Compound  Symmetry  Case  Functional  Remark  Result
a-Al-Si-Ta-Ti-O (cation ratio Al:Si:Ta:Ti = 36:29:20:15)  -  -  an ML model of a learned potential  -  density 3.7 g/cc
La0.5Bi0.5InO3/Sr0.5Ca0.5Sn0.25Ti0.75O3 on YInO3(001)  -  -  an ML model of a dielectric-dependent hybrid with spin–orbit coupling  this method failed a lab check  electron barrier from La$_{0.5}$Bi$_{0.5}$InO$_{3}$ into Sr$_{0.5}$Ca$_{0.5}$Sn$_{0.25}$Ti$_{0.75}$O$_{3}$ -0.9 eV
Ag1 F4 La1(1 1 2) slab  I4$_{1}$/amd  -  ML-DFT-r2SCAN  -  VBM depth below vacuum 6.3 eV
ZnTe/Zn0.875Cd0.125Se on ZnSe(001)  -  -  ML-HSE06 with spin–orbit coupling  this method failed a lab check  electron barrier from ZnTe into Zn$_{0.875}$Cd$_{0.125}$Se -0.7 eV
Mo4 Zn5  I4/mmm  -  ML-DFT-r2SCAN  -  bulk elastic modulus 163 GPa
monolayer GeSe on CoSi2(111)  -  -  ML-r2SCAN+rVV10  -  unrelaxed work of adhesion 1.2 J/m2
c-BN(001) covered by ScGa  -  -  ML-r2SCAN with HSE06 band edges  this method failed a lab check  n-SBH 3.2 eV
Co17 In6 Ni1 Pd5 Th2  P-3m1  -  ML-DFT-r2SCAN  -  E$_{f}$ -0.1 eV atom⁻¹
Ge$_{2}$Sb$_{2}$Te$_{5}$(0001) (P-3m1) grown on BaZnOS(010) (Cmcm)  -  -  ML-r2SCAN+rVV10  this method failed a lab check  interface separation energy 0.3 J/m2
Ag2 In2 S1 Se3  C2  -  ML-DFT-r2SCAN  -  r2SCAN-BTE orientationally averaged lattice thermal conductivity at 300 K in the isotopically pure limit 0.6 W m-1 K-1
ZrSiS/monolayer PdS$_{2}$  -  -  ML-r2SCAN+rVV10  -  unrelaxed work of adhesion 0.3 J/m2
Fe4 Ti5  P6$_{3}$/mcm  neutral $\mathrm{Va_{Fe}}$ center, at the Fe-rich extreme  ML-DFT-r2SCAN  -  defect formation enthalpy ΔH$_{f}$ 1.6 eV
O4 Sc2 Zn1  Fd-3m  $\mathrm{F_{O}}$ center  ML-r2SCAN with HSE06 band edges  further charges may be stable  (0/+1) level relative to the valence band maximum 4.8 eV
a-Hf$_{0.8}$Ca$_{0.2}$O$_{1.8}$/monolayer MoS$_{2}$ gate stack  -  -  ML-r2SCAN with hybrid band edges  a learned potential made the glass; this method failed a lab check  electron barrier from MoS$_{2}$ into Hf$_{0.8}$Ca$_{0.2}$O$_{1.8}$ 2.9 eV
Cu2 Mg1 S4 Si1  Pmn2$_{1}$  $\mathrm{Li_{Mg}}$ center  ML-r2SCAN with HSE06 band edges  further charges may be stable  (-1/0) level relative to the valence band maximum 0.2 eV
O2 Sc6 Se3 Sn1  C2/m  -  ML-DFT-r2SCAN  -  intraband plasma frequency 2.5 eV